Estimates, from a fitted model

# ML-estimated melting temperature T_m [K]
Ca₅Ru (Pnma), 909
Bi₂Ga₃SSe, 862
Ba4Fe2S7, 1518
Na2PrCl5, 834
Cu₅Au, 1221
Ga5N2, 891
Ho₂SnSe₄, 1576
MnOCN (Pnma), 1054